Estimates for ideal, clean interfaces

film of HfTe3(001) (P2_1/m) on LaMg3(100) (Fm-3m) | ML-r2SCAN+rVV10 | work of separation 1.69 J/m²
film of Ta2N(0001) (P-31m) on NiTiO3(0001) (R-3) | ML-r2SCAN+rVV10 (remark: this method failed a lab check: work of separation) | work of separation 3.66 J/m²
film of HoTe(100) (Fm-3m) on Cu3Sn(021) (Pmmn) | ML-r2SCAN+rVV10 | work of separation 1.43 J/m²
film of LaMg(110) (Pm-3m) on ThRh3(110) (Pm-3m) | ML-r2SCAN+rVV10 | work of separation 4.06 J/m²
La(111) on ZnF2(110) (rutile structure) | ML-r2SCAN+rVV10 (remark: this method failed a lab check: a work of adhesion's change between two substrates) | work of separation 2.15 J/m²
film of MoN(10-10) (P6_3mc) on ThTe(110) (Pm-3m) | ML-r2SCAN+rVV10 | work of separation 2.99 J/m²
Sr(111) coating on LiAlO2(100) | ML-r2SCAN+rVV10 (remark: this method failed a lab check: a work of adhesion's change between two substrates) | work of separation 0.36 J/m²
film of Rb3AuO(110) (Pm-3m) on YScO3(001) (Pnma) | ML-r2SCAN+rVV10 | work of separation 1.1 J/m²
P63/mmc Zn(0001) on Pm-3m CsPbF3(100) | ML-r2SCAN+rVV10 (remark: this method failed a lab check: work of separation) | work of separation 0.38 J/m²
film of Ti3Al(0001) (P6_3/mmc) on CuSe2(010) (Pnnm) | ML-r2SCAN+rVV10 | work of separation 3.21 J/m²
film of ZrB2(0001) (P6/mmm) on Sr2TiO4(001) (I4/mmm) | ML-r2SCAN+rVV10 (remark: this method failed a lab check: work of separation) | work of separation 1.11 J/m²
film of Ti(0001) (P6_3/mmc) on AgAlS2(101) (I-42d) | ML-r2SCAN+rVV10 (remark: this method failed a lab check: work of separation) | work of separation 2.57 J/m²